Surrogate-model predictions

crystal; functional; remark; work of separation [J m⁻²]
hexagonal Co(0001)/rhombohedral RbTbSe2(0001); surrogate r²SCAN+rVV10; this method failed a lab check: work of separation; 0.5
Pm-3m LaCd(111) on R-3m MgB9N(0001); surrogate r²SCAN+rVV10; this method failed a lab check: work of separation; 2.5